Values estimated by a neural network (not calculations)

ML-DFT-r2SCAN gives HfZr2C3 (P-3m1, trigonal) a Debye temp. (from avg. phonon frequency) of 711 K.

ML-DFT-r2SCAN gives Zr2Sc3InAgAu8 (P6_3mc, hexagonal) a C_abs/V of a small sphere in water (400–700 nm) of 18.1 μm²/μm³.

ML-DFT-r2SCAN gives Sr2InGa3Sn4 (P-4m2, tetragonal) a B/G ratio of 4.96.

ML-DFT-r2SCAN gives Co15Ni2Sn (P4/nmm, tetragonal) a width of the hyperbolic frequency range of 0.000 eV.